Estimated by a model fitted to DFT

* monoclinic HfO2 in P21/c, complex of an oxygen-on-hafnium antisite defect and lanthanum replacing hafnium: ML-predicted HSE06 (remark: shallow levels aren't counted) transition level (3−/4−) above Ev 4.52 eV
* α-Al2O3 in R-3c, complex of an oxygen vacancy and lithium replacing aluminum: ML-estimated HSE06 (remark: shallow levels aren't counted) acceptor ionization energy (0/−) 4.63 eV